Within ML-r2SCAN+rVV10, Pm-3m ScPd3(111) on R-3m TlBiS2(01-12) is found to have a potential step due to the interface dipole of 0.4 eV.
Within ML-r2SCAN+rVV10, a film of KLaS₂ (0001) on MgTe₂ (110) is found to have a potential step due to the interface dipole of -1.7 eV.
Within ML-r2SCAN+rVV10, Fd-3m PrPt2(110) on P4/nmm BaHBr(101), fit 4 is found to have a potential step due to the interface dipole of 0.1 eV.
a film of Au (111) on Ag₂SiS₃ (001) was studied in ML-r2SCAN+rVV10, where its potential step due to the interface dipole equals 0.2 eV.
Within ML-r2SCAN+rVV10, a film of AlN (0001)A on Er₂O₂Se (0001) is found to have a potential step due to the interface dipole of 0.4 eV.
Within ML-r2SCAN+rVV10, a film of BaMg₂Sb₂ (0001) on Na₂S (111) is found to have a potential step due to the interface dipole of 1.7 eV.
a film of SrBiO₃ (101̄) on YScO₃ (100) was studied in ML-r2SCAN+rVV10, where its potential step due to the interface dipole equals -0.7 eV.
a film of SrTiO₃ (100) on InTaO₄ (110) was studied in ML-r2SCAN+rVV10, where its potential step due to the interface dipole equals -0.2 eV.
a film of SiO₂ (110) (I4̄2d) on K₂PdCl₆ (111) was studied in ML-r2SCAN+rVV10, where its potential step due to the interface dipole equals 2.5 eV.
a film of Ti₂AlN (0001) on ferroelectric orthorhombic ZrO₂ (210) was studied in ML-r2SCAN+rVV10, where its potential step due to the interface dipole equals 2.0 eV.
P3121 BeF2(10-10) on F-43m CdS(110) was studied in ML-r2SCAN+rVV10, where its potential step due to the interface dipole equals 1.1 eV.
Fdd2 Sr3P4(010) on Fm-3m Na2S(110) was studied in ML-r2SCAN+rVV10, where its potential step due to the interface dipole equals 0.3 eV.
a film of InGaAs₂ (100) [zincblende (110)] on KN₃ (100) was studied in ML-r2SCAN+rVV10, where its potential step due to the interface dipole equals 1.4 eV.
Within ML-r2SCAN+rVV10, Ibam Ba2ZnAs2(010) on P41212 TeO2(101) is found to have a potential step due to the interface dipole of -1.6 eV.
Within ML-r2SCAN+rVV10, a film of DyH₂ (111) on YF₃ (111) is found to have a potential step due to the interface dipole of 0.2 eV.
a film of AlInN₂ (100) [wurtzite (11-20)] on CaSc₂O₄ (100) was studied in ML-r2SCAN+rVV10, where its potential step due to the interface dipole equals 1.8 eV.
Within ML-r2SCAN+rVV10, F-43m ZnTe(100) on I4/mcm SrS2(100), fit 2 is found to have a potential step due to the interface dipole of 0.8 eV.
Within ML-r2SCAN+rVV10, a film of Mo₂N (001) on Rb₂Se (111) is found to have a potential step due to the interface dipole of 2.8 eV.
a film of Ta (110) on Sr₂Si (001), coincidence cell 2 was studied in ML-r2SCAN+rVV10, where its potential step due to the interface dipole equals 2.8 eV.
Within ML-r2SCAN+rVV10, a film of Ge (100) on SrAs (101̄0) is found to have a potential step due to the interface dipole of 1.8 eV.
Within ML-r2SCAN+rVV10, a film of Na₂HgO₂ (110) on Mg₃NF₃ (100) is found to have a potential step due to the interface dipole of -0.7 eV.
Within ML-r2SCAN+rVV10, F-43m InAs(110) on Pbca PdS2(001) is found to have a potential step due to the interface dipole of -0.2 eV.
a film of Ba₂MgWO₆ (100) on PbSe (100), coincidence cell 2 was studied in ML-r2SCAN+rVV10, where its potential step due to the interface dipole equals -0.9 eV.
Within ML-r2SCAN+rVV10, a film of VP (101̄0) on LaRhO₃ (100) is found to have a potential step due to the interface dipole of 0.8 eV.